Machine-learning estimates, not calculations

Zr<sub>2</sub>InN(10-10) (P6<sub>3</sub>/mmc) on Ca<sub>3</sub>VN<sub>3</sub>(100) (Cmcm) | surrogate r2SCAN+rVV10 (remark: this method failed a lab check: work of separation) | work of separation (WoS): 0.85 J/m²
I4/mcm Cr5B3(001) on Fm-3m ScSe(100) | surrogate r2SCAN+rVV10 | work of separation (WoS): 2.9 J/m²
La<sub>2</sub>O<sub>2</sub>Te(101) (I4/mmm) on SrZn<sub>2</sub>P<sub>2</sub>(0001) (P-3m1) | surrogate r2SCAN+rVV10 | work of separation (WoS): 0.79 J/m²
TaC(100) (Fm-3m) on TiSi<sub>2</sub>(010) (Cmcm) | surrogate r2SCAN+rVV10 | work of separation (WoS): 2.67 J/m²
P63/mmc Be(0001) on Pnma LaGaO3(100) | surrogate r2SCAN+rVV10 (remark: this method failed a lab check: work of separation) | work of separation (WoS): 1.44 J/m²
Ni<sub>2</sub>B(101) (I4/mcm) on In<sub>2</sub>Ge<sub>2</sub>O<sub>7</sub>(010) (C2/m) | surrogate r2SCAN+rVV10 (remark: this method failed a lab check: work of separation) | work of separation (WoS): 1.81 J/m²
CuI(110) (F-43m) on CuScS<sub>2</sub>(11-20) (P3m1) | surrogate r2SCAN+rVV10 | work of separation (WoS): 0.49 J/m²
Ti<sub>2</sub>AlN(0001) (P6<sub>3</sub>/mmc) on GaSb(111)A (F-43m) | surrogate r2SCAN+rVV10 (remark: this method failed a lab check: work of separation) | work of separation (WoS): 3.07 J/m²